Estimates for ideal, clean interfaces

We ran ML-r2SCAN+rVV10 on the Cu (100)/Pd13Te3 (100) interface and found that its ideal work of separation (W_sep) is 3.13 J/m^2.
When the Pa (101)/CaMgC2O6 (10-14) interface is calculated with ML-r2SCAN+rVV10 (remark: this method failed a lab check: work of separation), the ideal work of separation (W_sep) is 0.96 J/m^2.
When the orthorhombic BaTiO3 (100)/ZnAl2O4 (100) interface is calculated with ML-r2SCAN+rVV10, the ideal work of separation (W_sep) is 2.4 J/m^2.
When the LaBi (100)/ZnO (10-10) interface is calculated with ML-r2SCAN+rVV10 (remark: this method failed a lab check: work of separation), the ideal work of separation (W_sep) is 1.2 J/m^2.
When the NbPd3 (001)/LaMg3 (111) interface is calculated with ML-r2SCAN+rVV10, the ideal work of separation (W_sep) is 2.84 J/m^2.
When the CuGaS2 (101)/BaGeF6 (11-20) interface is calculated with ML-r2SCAN+rVV10, the ideal work of separation (W_sep) is 0.24 J/m^2.
When Rh(111) on C(110) (diamond structure) is calculated with ML-r2SCAN+rVV10 (remark: this method failed its lab check), the separation work is 5.02 J/m^2.
When the NdPt2 (111)/Pt6Si5 (001) interface is calculated with ML-r2SCAN+rVV10, the ideal work of separation (W_sep) is 3.38 J/m^2.
When Im-3m Fe(100) on Im-3m Cr(110) is calculated with ML-r2SCAN+rVV10, the ideal work of separation (W_sep) is 4.43 J/m^2.
When P-6m2 TaN(10-11) on P6/mmm NbAu2(10-10) is calculated with ML-r2SCAN+rVV10, the ideal work of separation (W_sep) is 4.63 J/m^2.
When the TiB2 (10-12)/MnBi (10-10) interface is calculated with ML-r2SCAN+rVV10, the ideal work of separation (W_sep) is 2.21 J/m^2.
When Pnma Ca2Si(011) on Fm-3m Rb2Te(110) is calculated with ML-r2SCAN+rVV10, the ideal work of separation (W_sep) is 0.53 J/m^2.